Rough figures, taken from calculations and perturbed at random.

For a crystalline V3Nb gate on Al2O3 (remark: a learned potential made the glass), we find the approximate r2SCAN unrelaxed work of separation to be 3.4 J/m2.
Approximate HSE06 | an Y_Hf-C_O pair in monoclinic hafnium(IV) oxide (P2_1/c) | binding energy Eb (EF = Ev + Eg/2, energy cost of separating the pair) | 0.7 eV
Property: segregation energy relative to bulk germanium; system: Mg_Ge or Mg_Si at the Si0.5Ge0.5/Ge(001) heterointerface (0.78·10¹⁴ at./cm²) (remark: the alloy is an ordered stand-in); approximate r2SCAN value: 0.12 eV.
The table lists the approximate r2SCAN+rVV10 with HSE06 band edges conduction band offset ΔEc (positive if lower in Mo0.25W0.75Se2) for a vertical GaS/MoxW1−xSe2 (x = 0.25) heterostructure of monolayers as about 0.1 eV.
Using approximate HSE06+SOC, we find that the valence band offset ΔEv (positive if lower in InAs0.6875Sb0.3125) for the AlAs1−xSbx (x = 0.8125)/InAs1−xSbx (x = 0.3125) interface, pseudomorphic on GaSb(001) (remark: a layer has next to no gap) is about -0.4 eV.
The table lists the approximate HSE06 highest transition-state energy among solute hops for the oxygen–vacancy pair moving on the silicon sublattice in 4H-carborundum (neutral charge state, unpaired electrons: 2) (remark: In r2SCAN the search met a form with two or more host atoms on other elements' sites, 5.6 eV under the path's top; The r2SCAN search in 96 sites also met a path whose top is at only about 6.6 eV; If the spin changes on the way, to 0 unpaired electrons, the barrier in r2SCAN could be as low as 5.44 eV; If the spin changes on the way, to 0 unpaired electrons, the barrier in HSE06 could be as low as 5.82 eV, or lower if opposite spins part; In r2SCAN, in the smaller cell, this record's own spin lies at only 6.23 eV at the highest saddle of the path with 0 unpaired electrons) as about 7.88 eV.
Approximate r2SCAN | Se in Mo at 750 K | E_seg at the most stable site | about -1.70 eV
Note on a P_N-Al_Ga pair in alpha-gallium mononitride: lowest calculated energy vs. the NN pair (charge 0, separation 3.73 Å) with approximate r2SCAN is -0.54 eV.
Note on a Li_Al-Li_Al pair in 2H-aluminium nitride (remark: Li_Al–Li_Al can rearrange into a lower defect): ε(2−/3−) − Ev with approximate PBE0 is about 2.6 eV.
Going by approximate r2SCAN+rVV10 with HSE06 band edges, the φBp for a film of tetragonal TiAlN2(001) [rock salt (100)] on hexagonal InN(11-20) (remark: this method failed a lab check: a barrier's change between two metals on one substrate) should be 1.68 eV.
Question: For a H_i-H_i pair in rutile titanium(IV) oxide (remark: sensitive to the host's soft mode), what is the metastable Ec − ε(2+/+) in approximate HSE06? Answer: 0.31 eV.
For a H_i-V_Zn pair in zinc-blende ZnS (F-43m) (remark: the host may rearrange around v_Zn–H_i(+1)), approximate HSE06 gives the metastable ε(+/0) − Ev as 1.17 eV.
